## tetragonal HfTiNb2C2N2(113) (P4/mmm, No. 123)
ML-r²SCAN results
surface energy: 1.78 J m-2

## Fe2Y3Si (Fd-3m), (111) surface
ML-r²SCAN results
adsorption energy E_ads of Cl at the r2SCAN level: -3.27 eV

## CoFe5Ge3 (P-31m), (0001) surface
ML-RPBE results
RPBE adsorption energy of N: 0.49 eV

## triclinic Zn2SiO4(1-11) (P-1, No. 2), from the bulk band edges
ML-HSE06 results
valence band maximum below the vacuum level: 8.53 eV